Surrogate-model predictions

- wurtzite GaN (P63mc), nearest-neighbor pair of a potassium interstitial and tin replacing a gallium atom: ML-HSE06 association energy for Sn_Ga(+1) + K_i(+1) → Sn_Ga–K_i(+2) -0.45 eV
- monoclinic HfO2 (P21/c), Y_Hf substitution beside indium replacing a hafnium atom: estimated HSE06 reaction energy gain for In_Hf(-1) + Y_Hf(-1) → In_Hf–Y_Hf(-2) -0.15 eV